ML estimates for possibly hypothetical materials (not first-principles results)

## P6/mmm LaGa2(10-12) on F-43m ZnS(100)
ML-r²SCAN+rVV10 results
interface dipole barrier: -1.9 eV

## calcium monophosphide (10-10) [P-62m] on a selenium dioxide (100) [P42/mbc] substrate
ML-r²SCAN+rVV10 results
interface dipole barrier: -2.8 eV